Surrogate-model predictions

| Crystal | Symmetry | Case | Theory | Result |
|---|---|---|---|---|
| zinc-blende SiGe | - | Sc on the Ge site complexed with a vacant Si site, chemically ordered alloy | estimated hybrid DFT (HSE06) | E_bind for Sc_Ge′ + Va_Si′ ⇌ (Sc_Ge-Va_Si)′′ (positive means attraction) 0.88 eV |
| bixbyite In₂O₃ | - | As on the In site complexed with Zr on the In site | ML-estimated hybrid DFT (HSE06) | E_bind for As_In•• + Zr_In• ⇌ (As_In-Zr_In)••• (positive means attraction) -0.44 eV |
| sapphire (Al₂O₃) | - | Be on the Al site complexed with S on the O site | ML-hybrid DFT (HSE06) | E_bind for Be_Al′ + S_O•• ⇌ (Be_Al-S_O)• (positive means attraction) 2.14 eV |
| diamond (C) | - | substitutional N complexed with substitutional Si | ML-predicted hybrid DFT (HSE06) | E_bind for N_C• + Si_C× ⇌ (N_C-Si_C)• (positive means attraction) 1.14 eV |
| rutile (TiO₂) | - | Se on the O site complexed with Cl in an interstitial position | estimated hybrid DFT (HSE06) | E_bind for Se_O× + Clᵢ• ⇌ (Se_O-Clᵢ)• (positive means attraction) 0.22 eV |
| tetragonal rutile SnO₂ | - | Al on the Sn site complexed with Co in an interstitial position | ML-estimated hybrid DFT (HSE06) | E_bind for Al_Sn× + Coᵢ•• ⇌ (Al_Sn-Coᵢ)•• (positive means attraction) 1.68 eV |
| 2H-WS2 | P63/mmc | Mg on W's site next to Sn on W's site | estimated hybrid DFT (HSE06) | E_bind for Mg_W′′ + Sn_W′ ⇌ (Mg_W-Sn_W)′′′ (positive means attraction) -0.48 eV |
| o-HfO₂ | No. 29 | Te on the O site complexed with H in an interstitial position | ML-hybrid DFT (HSE06) | E_bind for Te_O′′ + Hᵢ′ ⇌ (Te_O-Hᵢ)′′′ (positive means attraction) 0.57 eV |
| HfZrO4 | Pc | O on Zr's site next to a vacancy of Hf, an ordered alloy | ML-hybrid DFT (HSE06) | E_bind for O_Zr× + Va_Hf× ⇌ (O_Zr-Va_Hf)× (positive means attraction) 1.26 eV |
| cubic Y₂O₃ | No. 206 | Hf on the Y site complexed with Mo on the Y site | ML-hybrid DFT (HSE06) | E_bind for neutral pair from neutral constituents (positive means attraction) 0.65 eV |
| 4H-SiC | - | Mg on the Si site complexed with Cu in an interstitial position | surrogate hybrid DFT (HSE06) | E_bind for Fermi level at the valence band maximum (positive means attraction) 0.6 eV |
| Si | - | N in an interstitial position complexed with Ni in an interstitial position | ML-predicted hybrid DFT (HSE06) | E_bind for Nᵢ× + Niᵢ× ⇌ (Nᵢ-Niᵢ)× (positive means attraction) 0.76 eV |
| Ga1 N1 | - | Nb on the Ga site complexed with Sc on the Ga site | surrogate hybrid DFT (HSE06) | E_bind for Nb_Ga• + Sc_Ga× ⇌ (Nb_Ga-Sc_Ga)• (positive means attraction) 0.24 eV |
| zinc-blende GaP | F-43m | Se on P's site next to Te on P's site | surrogate hybrid DFT (HSE06) | E_bind for neutral pair from neutral constituents (positive means attraction) -0.37 eV |
| rutile GeO₂ | - | Be on the Ge site complexed with F on the O site | surrogate hybrid DFT (HSE06) | E_bind for Be_Ge× + F_O• ⇌ (Be_Ge-F_O)• (positive means attraction) 0.82 eV |
| Si2N2O | Cmc21 | Ge on Si's site next to interstitial Na | ML-hybrid DFT (HSE06) | E_bind for Ge_Si× + Naᵢ• ⇌ (Ge_Si-Naᵢ)• (positive means attraction) 0.19 eV |